These calculated values have been blurred a little, so none is exact.

Approximate r2SCAN+rVV10 | Pmmn Cu3Sn(100) on P21/c Pd7Se2(100) | interfacial work of separation | 2.30 J/m^2
The value we adopt for the approximate HSE06 (−2/0) charge transition level below the CBM of a P–Y defect pair (P_Ge–Y_Ge) in hexagonal GeO2 (remark: the host may rearrange around P_Ge–Y_Ge(-2); at or just beyond a band edge in HSE06) is 0.0 eV.
Note on Ir Σ11(113) GB + N (interstitial, site 3): segregation energy per point defect with approximate LDA (VASP, on a learned potential's structure, mesh ang: 32) is about -1.34 eV.
The approximate r2SCAN impurity segregation energy (interface minus bulk Si0.5Ge0.5) for the Si0.5Ge0.5/Si(001) heterojunction with Sn on an interfacial Ge or Si site (0.84·10¹⁴ at./cm²) (remark: the alloy is an ordered stand-in) is about 0.1 eV.
Modelling a Ca–Ge defect pair (Ca_Ga–Ge_Ga) in wurtzite GaN (P63mc) with approximate r2SCAN, one finds that the association energy (Ca_Ga^{-1} + Ge_Ga^{+1} → (Ca_Ga-Ge_Ga)^{0}, > 0 is attractive) is about 0.44 eV.
When a W–H defect pair (W_Hf–H_i) in ordered Hf0.5Zr0.5O2 (Pc, ordered arrangement of the alloy atoms) (remark: some electrons of W_Hf–H_i(-5) may be the host's own; W_Hf–H_i(-5) may not be converged; the host may rearrange around W_Hf–H_i(-5)) is treated with approximate HSE06, the metastable (−5/−4) charge transition level below the CBM is 0.22 eV.
When C substituting for As at the AlAs/GaAs(001) heterointerface (1.56·10¹⁴ at./cm²) is treated with approximate HSE06, the E(dopant in AlAs) − E(dopant in GaAs) is -0.37 eV.
Question: For I4/mmm Ba2ZrS4(001) on P-42m AgIn5Se8(001), what is the conduction band lineup (Ba2ZrS4 measured from AgIn5Se8) in approximate r2SCAN+rVV10 with HSE06 band edges? Answer: about -0.1 eV.
The impurity segregation energy (interface minus bulk In0.25Ga0.75N) for P in place of N at the interface of In0.25Ga0.75N on GaN(0001) (2.85×10¹⁴ per cm²), according to approximate HSE06, is -0.10 eV.
